NiMnSr₅Te₂O₁₀ [P4₂nm, tetragonal] was studied in ML-r2SCAN+U (remark: without LO-TO splitting), where its maximum zone-center phonon frequency (no LO-TO splitting) equals 694 1/cm.
Within ML-r2SCAN+U, Mo₂YCaO₈ [I-4, tetragonal] (remark: without LO-TO splitting) is found to have a maximum zone-center phonon frequency (no LO-TO splitting) of 869 1/cm.